Learned estimates of DFT results for materials that may not exist

| crystal | space group | case | functional | remark | ionization potential [eV] |
|---|---|---|---|---|---|
| ordered Mg<sub>0.8</sub>Zn<sub>0.2</sub>Se(210) surface | I-4 | - | ML-r2SCAN+rVV10 | - | 6.37 |
| GaAs | R-3m | (01-12) surface | ML-r2SCAN+rVV10 | - | 4.95 |
| CaS(110) surface | C2/c | - | ML-r²SCAN | - | 4.92 |
| Mg<sub>2</sub>BeB<sub>2</sub>C<sub>3</sub>(120) surface | Amm2 | - | ML-r2SCAN+rVV10 | - | 3.94 |
| GePoO4 | I41/a | (101) surface | ML-r²SCAN | - | 6.49 |
| DAG (Dy<sub>3</sub>Al<sub>5</sub>O<sub>12</sub>) | - | (100) slab | ML-r²SCAN | 4f levels left out | 6.02 |
| KErS<sub>2</sub>(01-15) surface | R-3m | - | ML-r2SCAN+rVV10 | 4f levels left out | 4.91 |
| AgNb<sub>2</sub>PS<sub>10</sub>(100) surface | C2/c | - | ML-r2SCAN+rVV10 | - | 5.51 |
| YMgTiGe2S6 | Imma | (110) surface | ML-r²SCAN | - | 4.60 |
| RaSe<sub>2</sub>(10-10) surface | P6<sub>3</sub>/m | - | ML-r²SCAN | - | 4.30 |
| VO(AsO<sub>4</sub>) | Pnma | (001) slab | ML-r²SCAN | - | 8.11 |
| Rb2HgGeTe4 | I-42m | (112) surface | ML-r²SCAN | - | 4.66 |